Surrogate-model predictions for known or invented materials (not first-principles results):

La2AlSi (space group Amm2, orthorhombic) / ML-r²SCAN / interband contribution to ε2 at 1 eV: 21.4
Mg2Au4Ga3 (space group Cmce, orthorhombic) / ML-r²SCAN / interband contribution to ε2 at 1 eV: 55.3
Mg6PdLi2 (space group P-3m1, trigonal) / ML-r²SCAN / interband contribution to ε2 at 1 eV: 28.5
CaAuGa4 (space group P21/m) / ML-r²SCAN / interband contribution to ε2 at 1 eV: 58